Calculated results with some random noise added

wurtzite GaN in P63mc, Ca on Ga's site next to a vacancy of Ga / approximate DFT-HSE06 (remark: Ca_Ga–v_Ga(+1) can rearrange into a lower defect; the host may rearrange around Ca_Ga–v_Ga(+1); the host may rearrange around Ca_Ga–v_Ga(0); Ca_Ga–v_Ga can rearrange into a lower defect) / trap level E_t − E_v (+/0) 0.61 eV
monoclinic HfO2 in P21/c, Nb on Hf's site next to interstitial N / approximate DFT-HSE06 (remark: Nb_Hf–N_i can rearrange into a lower defect) / trap level E_t − E_v (3+/2+) 1.1 eV
beta-gallia in No. 12, Ga-site Ti paired with Ga-site Si / approximate DFT-HSE06 / trap level E_t − E_v (2+/+) 3.17 eV
alpha-Al2O3 in R-3c, Ca on Al's site next to Cl on O's site / approximate DFT-HSE06 / trap level E_t − E_v (2+/+) 0.41 eV